These calculated values have been blurred a little, so none is exact

Q: What does approximate HSE06 give for the nearest-neighbour configuration of Al substituting for Si and substitutional B on the Si site in orthorhombic Si2N2O?
A: The energy lowering upon pairing, Al_Si(0) + B_Si(+1) → Al_Si–B_Si(+1) is 0.46 eV.

Task: estimate the approximate r2SCAN result for Ga migration by the vacancy mechanism in Y2O3 (Ia-3) (bixbyite, on Y's site, paired with a vacancy of Y, charge -3).
Answer: activation energy for migration (in all three dimensions) 2.08 eV

Task: estimate the approximate r2SCAN result for C migration by the vacancy mechanism in ZrO2 (P21/c) (monoclinic, on O's site, paired with a vacancy of O, charge 0).
Answer: migration barrier (along [0 1 0]) 2.68 eV

Q: What does approximate r2SCAN give for Ag_Ti with a neighbouring V_Ti in hcp Ti?
A: The migration barrier (within the (0 0 1) plane) is 0.86 eV.

Q: What does approximate HSE06 give for F at a site normally held by O immediately neighbouring substitutional Y on the Hf site in HfZrO4 (Pc) (an ordered alloy)?
A: The stabilization energy of the pair in F_O(-1) + Y_Hf(-1) → F_O–Y_Hf(-2) is 0.25 eV.

Task: estimate the approximate HSE06 result for a nearest-neighbor pair of Mg in place of one Zn atom and Ga at a Zn site in InGaZnO4 (P2/m) (an ordered alloy).
Answer: binding energy (attraction positive) for Ga_Zn(+1) + Mg_Zn(0) → Ga_Zn–Mg_Zn(+1) 0.19 eV

Task: estimate the approximate HSE06 result for a boron atom occupying a carbon site paired with boron at a carbon site in 3C-SiC.
Answer: transition level above valence band (-1/-2) 1.27 eV

Q: What does approximate HSE06 give for the C_O-Ca_Al pair in alpha-Al2O3?
A: The energy of the -1/-2 transition below the conduction band bottom is 2.74 eV.

Task: estimate the approximate HSE06 result for Zr at a site normally held by Ga next to a vacancy left by a missing O atom in monoclinic Ga2O3 (remark: at or just beyond a band edge in HSE06).
Answer: 0/-1 ionization level above the VBM 4.94 eV

Q: What does approximate HSE06 give for Sc-site Fe with an adjacent Sc vacancy [-3] in bixbyite Sc2O3 (unpaired electrons: 5)?
A: The migration energy (in all three dimensions) is 2.14 eV.

Q: What does approximate HSE06 give for the V_La defect as a nearest neighbour of Si substituting for Al in rhombohedral LaAlO3 (remark: the host may rearrange around Si_Al–v_La(+1); the host may rearrange around Si_Al–v_La(0))?
A: The transition level above valence band (+1/0) is 0.23 eV.

Task: estimate the approximate HSE06 result for the N_O-N_O complex in monoclinic HfO2 (remark: N_O–N_O(+6) may not be converged).
Answer: transition level above valence band (+6/+4) 0.42 eV

Task: estimate the approximate HSE06 result for a nearest-neighbor pair of a vacant O site and Mg in place of one Zn atom in wurtzite ZnO.
Answer: binding energy (Fermi level at the conduction band's bottom) -0.54 eV

Task: estimate the approximate HSE06 result for a complex of a Hf_Si substitution and O substituting for N in β-Si3N4 (remark: the host may rearrange around Hf_Si–O_N(-1); the host may rearrange around O_N(-1)).
Answer: binding energy (positive if they attract) (Hf_Si(0) + O_N(-1) → Hf_Si–O_N(-1)) 1.2 eV

Task: estimate the approximate HSE06 result for Te on the P site in zinc-blende GaP (remark: the host may rearrange around Te_P(-1); at or just beyond a band edge in HSE06).
Answer: thermodynamic charge transition level (+1/-1) from the valence band 2.46 eV

Task: estimate the approximate HSE06 result for F at an interstitial site in the first coordination shell of the P-on-Ge substitution in zinc-blende SiGe (F-43m) (an ordered alloy) (remark: F_i can rearrange into a lower defect).
Answer: energy lowering upon pairing, P_Ge(+1) + F_i(-1) → P_Ge–F_i(0) 0.4 eV